Learned estimates of DFT results

At the ML-r²SCAN level, a largely disordered Ca3Ir/amorphous Al2O3 gate stack (remark: a learned potential made the glass; this method failed a lab check) shows an effective workfunction Φ_eff of 3.18 eV. According to ML-r²SCAN, a CoW/amorphous ZrO2 gate stack (remark: a learned potential made the glass; this method failed a lab check) has an effective workfunction Φ_eff of 4.23 eV. According to ML-r²SCAN, crystalline TaZrC2 on amorphous HfO2 with 2 O/nm² between them (remark: a learned potential made the glass; this method failed a lab check) has an effective workfunction Φ_eff of 5.04 eV. According to ML-r²SCAN, a crystalline Ti3ZrN4/amorphous ZrO2 gate stack (remark: a learned potential made the glass; this method failed a lab check) has an effective workfunction Φ_eff of 3.60 eV.